Learned estimates of DFT results for real and hypothetical materials

With ML-r²SCAN and r²SCAN+rVV10, we obtain for H14CN22O3 (space group P63/mmc) an electronic permittivity of 2.61.